Estimates for ideal, clean interfaces

1. IrO2(101)/LiGa(111): ML-r²SCAN+rVV10 work of separation 2.63 J/m²
2. Bi(0001)/VN(110) interface: ML-r²SCAN+rVV10 (remark: this method has passed no lab check, and failed one on pairs that react) work of separation 1.27 J/m²
3. SrMg2N2(10-11)/Si(100): ML-r²SCAN+rVV10 work of separation 1.27 J/m²
4. YNi2(110)/CuBr(110): ML-r²SCAN+rVV10 (remark: this method failed a lab check: work of separation) work of separation 2.06 J/m²
5. β-Co(100)/NbRh3(100): ML-r²SCAN+rVV10 work of separation 4.82 J/m²
6. LaZn5(10-10)/Fe3Al2Si4(001): ML-r²SCAN+rVV10 work of separation 2.89 J/m²
7. Cu3Al(021)/LaAsTe(100): ML-r²SCAN+rVV10 (remark: this method failed a lab check: work of separation) work of separation 1.47 J/m²
8. hexagonal YSi2(10-10)/Ta3AlC2(0001): ML-r²SCAN+rVV10 work of separation 3.81 J/m²
9. VH2(111)/Y2BiO2(103): ML-r²SCAN+rVV10 work of separation 1.24 J/m²
10. SrCaSi(100)/RbLaSe2(10-14): ML-r²SCAN+rVV10 work of separation 0.79 J/m²
11. BaH2(001)/La4O4Se3(100): ML-r²SCAN+rVV10 work of separation 0.72 J/m²
12. Fm-3m InTe(110) on I-42m Cu2CdGeTe4(110): ML-r²SCAN+rVV10 (remark: this method failed a lab check: work of separation) work of separation 0.65 J/m²